Estimated by a model fitted to DFT

Pnnm CrB4(101) on Pm-3m MgAu(111); ML-estimated r2SCAN+rVV10; work of separation per unit area 2.06 J m-2
film of Pd (111) on Si₃N₄ (0001) (α-silicon nitride type); ML-estimated r2SCAN+rVV10 (remark: this method failed its lab check); interface separation energy 1.99 J m-2
LaMg₂ (110)/Th (111) interface; ML-estimated r2SCAN+rVV10; work of separation per unit area 1.78 J m-2
film of Ba (110) on zircon-structured ScPO₄ (100); ML-estimated r2SCAN+rVV10 (remark: this method failed a lab check: a work of adhesion's change between two substrates); interface separation energy 0.81 J m-2
PtCoO₂ (011̄2)/NbB (111) interface; ML-estimated r2SCAN+rVV10; work of separation per unit area 3.26 J m-2
TaN (101̄1) (P6̄2m)/V₂AlC (0001) interface; ML-estimated r2SCAN+rVV10; work of separation per unit area 4.47 J m-2
Ta₂Ni (110)/Ba₂Bi₂O₅ (101̄) interface; ML-estimated r2SCAN+rVV10 (remark: this method failed a lab check: work of separation); work of separation per unit area 3.38 J m-2
Ir₂P (111)/rhombohedral Ga₂O₃ (0001) interface; ML-estimated r2SCAN+rVV10 (remark: this method failed a lab check: work of separation); work of separation per unit area 1.17 J m-2
Pm-3m TbMg(110) on Pnma HfSi(001); ML-estimated r2SCAN+rVV10; work of separation per unit area 2.14 J m-2
Nb₄AlC₃ (0001)/ErMg (111) interface; ML-estimated r2SCAN+rVV10; work of separation per unit area 3.27 J m-2
Sr(111) on MoO3(100) (molybdite structure); ML-estimated r2SCAN+rVV10 (remark: this method failed a lab check: a work of adhesion's change between two substrates); interface separation energy 4.33 J m-2
Nb (110)/KMgF₃ (100) interface; ML-estimated r2SCAN+rVV10 (remark: this method failed a lab check: work of separation); work of separation per unit area 0.8 J m-2
NbRu (101)/Hf₃AlN (010) interface; ML-estimated r2SCAN+rVV10; work of separation per unit area 4.52 J m-2
Pm-3m TiRu(110) on P-4m2 CdZnTe2(112) [zincblende (110)]; ML-estimated r2SCAN+rVV10 (remark: this method failed a lab check: work of separation); work of separation per unit area 2.11 J m-2
P42/nmc HfO2(001) on P63mc CuI(11-20); ML-estimated r2SCAN+rVV10; work of separation per unit area 0.38 J m-2
Fe (111)/Pt₂B (0001) interface; ML-estimated r2SCAN+rVV10; work of separation per unit area 3.6 J m-2
HfS₂ (0001)/KPrTe₂ (0001) interface; ML-estimated r2SCAN+rVV10; work of separation per unit area 0.35 J m-2
Pt₂B (0001)/B (101̄1) interface; ML-estimated r2SCAN+rVV10 (remark: this method failed a lab check: work of separation); work of separation per unit area 3.73 J m-2
CoSn₂ (110)/MgSe₂ (100) interface; ML-estimated r2SCAN+rVV10 (remark: this method failed a lab check: work of separation); work of separation per unit area 1.51 J m-2
Ni₃Sn₄ (100)/ZnCN₂ (110) interface; ML-estimated r2SCAN+rVV10 (remark: this method failed a lab check: work of separation); work of separation per unit area 1.1 J m-2
CrB₄ (100)/PtGe₂ (110) interface; ML-estimated r2SCAN+rVV10; work of separation per unit area 3.12 J m-2
LaMg (110)/CaF₂ (110) interface; ML-estimated r2SCAN+rVV10 (remark: this method failed a lab check: work of separation); work of separation per unit area 1.23 J m-2
PtCoO₂ (0001)/FePt (100) interface; ML-estimated r2SCAN+rVV10; work of separation per unit area 5.28 J m-2
VNi₃ (101)/GaS (0001) interface; ML-estimated r2SCAN+rVV10 (remark: this method failed a lab check: work of separation); work of separation per unit area 1.57 J m-2
Pnnm Bi2O2S(021) on P-3m1 La2O2S(0001); ML-estimated r2SCAN+rVV10; work of separation per unit area 0.7 J m-2
SrMg₂N₂ (101̄1)/rhombohedral InSe (0001) interface; ML-estimated r2SCAN+rVV10; work of separation per unit area 0.44 J m-2
BaSiN₂ (010)/TlF (100) interface; ML-estimated r2SCAN+rVV10; work of separation per unit area 0.35 J m-2
KNbO₃ (010)/BeTe (110) interface; ML-estimated r2SCAN+rVV10; work of separation per unit area 1.33 J m-2
ScAl₃ (100)/hexagonal C (0001) interface; ML-estimated r2SCAN+rVV10; work of separation per unit area 0.41 J m-2
PtCoO₂ (0001)/Pt₂Si (100) interface; ML-estimated r2SCAN+rVV10; work of separation per unit area 4.75 J m-2
RbGeI₃ (100)/YCuO₂ (112̄0) interface; ML-estimated r2SCAN+rVV10; work of separation per unit area 0.68 J m-2
In (110)/NaMgF₃ (101) interface; ML-estimated r2SCAN+rVV10 (remark: this method failed a lab check: work of separation); work of separation per unit area 0.31 J m-2